Machine-learning estimates, not calculations

We ran ML-predicted r²SCAN+rVV10 on P63/mmc Os(0001) on Im-3m Mo(111) and found that its work of separation per unit area is 5.04 J m-2. When P63/mmc Ti(0001) on R-3c RhF3(0001) is calculated with ML-predicted r²SCAN+rVV10 (remark: this method failed a lab check: work of separation), the work of separation per unit area is 6.35 J m-2. We ran ML-predicted r²SCAN+rVV10 on Pm-3m Ni3Si(111) on P63/mmc K3As(0001) (remark: this method failed a lab check: work of separation) and found that its work of separation per unit area is 0.87 J m-2. When Fm-3m Rh(111) on Fm-3m Pd(111) is calculated with ML-predicted r²SCAN+rVV10, the work of separation per unit area is 4.6 J m-2.